Surrogate-model predictions

Formula	Method	Remark	Result
TaSi₂(101̄0)/ZnSnAs₂(110) junction	ML-r²SCAN+rVV10	this method failed a lab check: work of separation	work of separation per unit area 1.8 J m-2
BaMoO₃(100)/Sc₅Ge₃(101̄0) junction	ML-r²SCAN+rVV10	-	work of separation per unit area 3 J m-2
YCu₅(101̄0)/Pt₂Si(101) junction	ML-r²SCAN+rVV10	-	work of separation per unit area 3.3 J m-2
Fm-3m Rb2O(111) on Fm-3m PbF2(110)	ML-r²SCAN+rVV10	-	work of separation per unit area 0.6 J m-2
P63/mmc Be(0001) on C2/c V2Se9(110)	ML-r²SCAN+rVV10	this method failed a lab check: work of separation	work of separation per unit area 1.1 J m-2
Pm-3m SrHg(100) on Cmc21 BaMgF4(010)	ML-r²SCAN+rVV10	this method failed a lab check: work of separation	work of separation per unit area 0.7 J m-2
CuAl(001)/V₃Si(110) junction	ML-r²SCAN+rVV10	-	work of separation per unit area 4 J m-2
Ti₃SiC₂(0001)/InP(111)B junction	ML-r²SCAN+rVV10	this method failed a lab check: work of separation	work of separation per unit area 3.7 J m-2
CdCl₂(0001)/Sm₂O₂S(011̄1) junction	ML-r²SCAN+rVV10	-	work of separation per unit area 0.3 J m-2
Ir(111) in contact with MnP-structured NiSi(111)	ML-r²SCAN+rVV10	this method has passed no lab check, and failed one on pairs that react	interface separation energy 4.4 J m-2
F-43m CdS(110) on R-3m SrZrN2(10-14)	ML-r²SCAN+rVV10	-	work of separation per unit area 0.8 J m-2
Nb₂Se(100)/SiTe₂(0001) junction	ML-r²SCAN+rVV10	-	work of separation per unit area 1.2 J m-2